Surrogate-model predictions for known or invented materials (not first-principles results)

Q: What does ML-DFT-r2SCAN give for the (11-1) surface of Sr2Ir2Si (C2/c)?
A: The E_ads(C) from r2SCAN is 1.99 eV.

Q: What does ML-RPBE give for the (110) surface of HoCu3Ge2 (Cmmm)?
A: The ΔE_O (RPBE) is -0.99 eV.

Q: What does an ML model of the study of adsorption in HSE06 (starting from r2SCAN's structures) give for a (102) slab of VPt12Al3 (P4/mmm)?
A: The chlorine adsorption energy calculated with the HSE06 hybrid functional is -1.47 eV.

Q: What does ML-BEEF-vdW, on RPBE's structures give for the (110) surface of Zr4BP (Imma)?
A: The BEEF-vdW adsorption energy of OH is -2.37 eV.

Q: What does ML-RPBE give for a (111) slab of RuMn2Co4Zn (P4/mmm)?
A: The ΔE_H (RPBE) is -0.63 eV.

Q: What does ML-DFT-r2SCAN give for a (010) slab of Bi2NiHfO6 (P21/c)?
A: The E_ads(Cl) from r2SCAN is -0.39 eV.

Task: estimate the ML model of the study of adsorption in HSE06 (starting from r2SCAN's structures) result for the (011) surface of Ac3GeS2 (Pmma).
Answer: hydrogen adsorption energy calculated with the HSE06 hybrid functional -0.37 eV

Q: What does an ML model of the study of adsorption in HSE06 (starting from r2SCAN's structures) give for a (20-23) slab of Sc2BiTe (P-6m2)?
A: The sulfur adsorption energy calculated with the HSE06 hybrid functional is -2.43 eV.

Task: estimate the ML model of the study of adsorption in HSE06 (starting from r2SCAN's structures) result for the (111) surface of La2AsSe (Cmmm).
Answer: oxygen adsorption energy calculated with the HSE06 hybrid functional -1.06 eV

Task: estimate the ML model of the study of adsorption in HSE06+D4 (starting from r2SCAN's structures) result for a (211) slab of Ta24V16C20N15 (P2/c).
Answer: H2O adsorption energy (HSE06+D4) -1.08 eV

Task: estimate the ML model of the study of adsorption in HSE06+D4 (starting from r2SCAN's structures) result for a (100) slab of NaCu3MgP2S7 (P1).
Answer: HSE06+D4 adsorption energy of hydrogen 0.84 eV

Q: What does ML-DFT-r2SCAN give for a (001) slab of NbRh3Ga2 (P4/mmm)?
A: The E_ads(F) from r2SCAN is -1.21 eV.

Q: What does ML-RPBE give for a (100) slab of YP (Fm-3m)?
A: The ΔE_O (RPBE) is 0.28 eV.

Task: estimate the ML-RPBE result for a (100) slab of Sm2W3O12 (Pbcn).
Answer: ΔE_H (RPBE) 1.41 eV

Q: What does an ML model of the study of adsorption in HSE06 (starting from r2SCAN+rVV10's structures) give for the (110) surface of Sr2BiGaS5 (Cmc21)?
A: The HSE06 adsorption energy of CO is -0.31 eV.

Task: estimate the ML-RPBE result for the (001) surface of Mg4Ta3Mo6Ga2C6 (C2/m).
Answer: ΔE_O (RPBE) -0.88 eV